## BaMnGeO4 (space group Imma), (120) surface
ML-r²SCAN+U+rVV10 results
E_surf: 0.89 J/m2